Estimated by a model fitted to DFT

Q: What does surrogate r²SCAN+rVV10 give for hexagonal Ti$_{5}$Si$_{3}$(10-11) on tetragonal In(101)?
A: The work per unit area to separate the interface into two free surfaces is 2.29 J/m².

Task: estimate the surrogate r²SCAN+rVV10 result for cubic LaB$_{6}$(111) on cubic ThSe(100).
Answer: work per unit area to separate the interface into two free surfaces 1.45 J/m²

Q: What does surrogate r²SCAN+rVV10 give for cubic Pt(110) on orthorhombic Bi$_{2}$TeO$_{5}$(100) (remark: this method failed a lab check: work of separation)?
A: The work per unit area to separate the interface into two free surfaces is 1.25 J/m².

Task: estimate the surrogate r²SCAN+rVV10 result for orthorhombic YSi(111) on tetragonal Sn(101).
Answer: work per unit area to separate the interface into two free surfaces 1.53 J/m²

Task: estimate the surrogate r²SCAN+rVV10 result for cubic SnF$_{3}$(110) on rhombohedral KLaS$_{2}$(10-14).
Answer: work per unit area to separate the interface into two free surfaces 0.49 J/m²

Task: estimate the surrogate r²SCAN+rVV10 result for W(110) deposited on B-terminated TaB$_{2}$(0001) (aluminium diboride type) (remark: this method has passed no lab check, and failed one on pairs that react).
Answer: reversible work per unit area to separate the interface into two free surfaces 4.97 J/m²

Task: estimate the surrogate r²SCAN+rVV10 result for Fm-3m Ag(110) on Pm-3m LaZn(110).
Answer: work per unit area to separate the interface into two free surfaces 2.13 J/m²

Q: What does surrogate r²SCAN+rVV10 give for Fm-3m Co2FeAl(111) on P6/mmm Li3N(10-10) (remark: this method failed a lab check: work of separation)?
A: The work per unit area to separate the interface into two free surfaces is 2.32 J/m².

Q: What does surrogate r²SCAN+rVV10 give for cubic Pt(111) on orthorhombic K$_{2}$S$_{3}$(100) (remark: this method failed a lab check: work of separation)?
A: The work per unit area to separate the interface into two free surfaces is 1.52 J/m².

Q: What does surrogate r²SCAN+rVV10 give for orthorhombic PtSi(011) on orthorhombic BeSiN$_{2}$(100) (remark: this method failed a lab check: work of separation)?
A: The work per unit area to separate the interface into two free surfaces is 2.31 J/m².

Task: estimate the surrogate r²SCAN+rVV10 result for tetragonal Ta$_{3}$B$_{2}$(110) on cubic PtSn$_{2}$(110).
Answer: work per unit area to separate the interface into two free surfaces 3.4 J/m²

Q: What does surrogate r²SCAN+rVV10 give for Pnma LaScO3(001) on Fm-3m K2SiF6(110)?
A: The work per unit area to separate the interface into two free surfaces is 0.59 J/m².